# ML estimates for known or invented materials (not simulated directly)

Calculations on the (11-22) surface of V5S6 in P6322 (from the bulk band edges) with ML-r²SCAN yield an ionization potential (IP) of 4.83 eV.
Calculations on Ra(OH)Cl in P-1 with ML-HSE06 yield a clamped-ion dielectric permittivity ε(∞) of 2.77.